Surrogate-model predictions for materials that may not exist (not simulated directly):

When PtCrSnO6 in P42nm is calculated with ML-r²SCAN, the Poisson's ratio σ is 0.323.
When Hf8Ni3Ag4Pd in P-4m2 is calculated with ML-r²SCAN, the Poisson's ratio σ is 0.362.
When NbPd2Ga4 in P4/mmm is calculated with ML-r²SCAN, the Poisson's ratio σ is 0.331.
We ran ML-r²SCAN on Y2RhIrAl in Imm2 and found that its Poisson's ratio σ is 0.351.
We ran ML-r2SCAN+U on BiMnScO6 in P-31c and found that its Poisson's ratio σ is 0.277.
We ran ML-r²SCAN on Zr4In2CoCu3 in I4/mmm and found that its Poisson's ratio σ is 0.301.
When Sr2Fe3RuSi4 in P4/nmm is calculated with ML-r²SCAN, the Poisson's ratio σ is 0.202.
We ran ML-r²SCAN on ZrRu3B2 in P6/mmm and found that its Poisson's ratio σ is 0.299.
We ran ML-r²SCAN on Zr4InSnC2 in P-6m2 and found that its Poisson's ratio σ is 0.222.
When TiV3GaMoP2 in P42/mmc is calculated with ML-r²SCAN, the Poisson's ratio σ is 0.272.
We ran ML-r²SCAN on RhIr5 in P4/mmm and found that its Poisson's ratio σ is 0.237.
We ran ML-r²SCAN on CrAu7Bi in P4mm and found that its Poisson's ratio σ is 0.421.
When Ca6La2YAu9 in R-3m is calculated with ML-r²SCAN, the Poisson's ratio σ is 0.340.
When Pd3AuSn6 in R-3m is calculated with ML-r²SCAN, the Poisson's ratio σ is 0.372.
When Si22BAsO48 in C2 is calculated with ML-r²SCAN, the Poisson's ratio σ is 0.150.
When SrNi3Sc2 in Imm2 is calculated with ML-r²SCAN, the Poisson's ratio σ is 0.324.